Estimates, from a fitted model

For each compound: ML-estimated formation energy [eV/atom]; ML-estimated temperature of fusion [K]; ML-estimated thermal conductivity [W m⁻¹ K⁻¹]
Ru2S3: -0.56, 1600, 10.0
ordered K0.5Li0.5Br: -1.9, 830, 1.50
ZnLi6: -0.04, 460, 60
Cmc21 Ca3Pb2O7: -2.2, 1800, 2.29
P2/c CaIn2I8: -0.9, 600, 0.443
CaSO3 (calcium sulfite): -2.4, 1200, 2.52
CeGeO4 (cerium(IV) germanate): -2.8, 1800, 8.0
Sr2Ca8SiO12: -3.3, 2300, 2.83